Task: estimate the ML-r2SCAN+rVV10 result for a body-centered cubic Li(110)/tetragonal ZrH2(101) stack (remark: this method failed a lab check).
Answer: ideal work of separation (W_sep) 1.42 J/m2

Task: estimate the ML-r2SCAN+rVV10 result for I4/m Nb4N5(100) on P-4m2 InGaSb2(100) [zincblende (110)] (remark: this method failed a lab check).
Answer: ideal work of separation (W_sep) 1.15 J/m2

Task: estimate the ML-r2SCAN+rVV10 result for Pm-3n Nb3Te(110) on Pa-3 PdSb2(100) (remark: this method failed a lab check).
Answer: ideal work of separation (W_sep) 3.30 J/m2

Task: estimate the ML-r2SCAN+rVV10 result for a trigonal Ta2C(01-11)/trigonal MgO2H2(0001) stack (remark: this method failed a lab check).
Answer: ideal work of separation (W_sep) 0.58 J/m2